# Surrogate-model predictions for possibly hypothetical materials (not calculations)

Crystal & Space group & Case & Theory & Remark & Result \\
\hline
junction between Si0.4375Ge0.5Sn0.0625 and Si0.625Ge0.25Sn0.125 on a (110) Ge substrate & - & - & ML-HSE06 + spin-orbit coupling & this method failed a lab check & hole barrier from the first layer into the second 0.06 eV \\
Sr2LaGaO5 & P2_1/c, monoclinic & - & ML-r2SCAN & - & estimated band gap 4.22 eV \\
SmErO3 & Pnma, orthorhombic & neutral v_{O} center, O-rich & ML-r2SCAN & - & formation energy 6.93 eV \\
MoSeS & P-3m1 & Ta on Mo's site & ML-r2SCAN+rVV10 with HSE06 band edges & further charges may be stable & transition level above valence band (+1/0) 0.01 eV \\
KNbO2 & P6_3/mmc, hexagonal & - & ML-r2SCAN & - & shear modulus 101 GPa \\
glassy Y23.9Sr16.2Si2.6O57.3 & - & - & an ML model of a learned potential & - & density 4.54 g/cm³ \\
YCu11Zn & C2/m & (20-1) surface & an ML model of the study of adsorption in HSE06 (starting from r2SCAN's structures) & - & adsorption energy of S by HSE06 -2.12 eV \\
Cs4TeCl2 & R-3c & (11-20) surface & an ML model of the study of adsorption in HSE06+D4 (starting from r2SCAN+rVV10's structures) & - & adsorption energy of CO by HSE06+D4 -0.23 eV \\
S-terminated Ti2SC(0001) (211 MAX type)–Ca(111) interface & - & - & ML-r2SCAN+rVV10 & this method failed a lab check & work of separation 2.53 J/m² \\
Hf6TiAlCu3Mo3 & I4/mmm & - & ML-r2SCAN & - & shear modulus 58 GPa \\
Al3GeN4 & Pm-3m & - & ML-r2SCAN & - & bulk modulus 250 GPa \\
Rb3La2GdSe6 & C2/m & - & ML-r2SCAN+rVV10 & - & formation energy -2.06 eV/atom \\
BaBiVO5(01-2) & P-1, triclinic & - & ML-r2SCAN & - & ionization potential 6.23 eV \\
La3Hf/HfSiO4 interface & - & - & ML-r2SCAN & a learned potential made the glass; this method failed a lab check & effective work function 3.69 eV \\
Pb3Ti/Al2O3 interface & - & - & ML-r2SCAN & a learned potential made the glass; this method failed a lab check & effective work function 4.03 eV \\
PtK2 & Pa-3, cubic & Pt–K antisite pair, charge: 0 & ML-r2SCAN & - & energy to exchange two nearby atoms 2.57 eV \\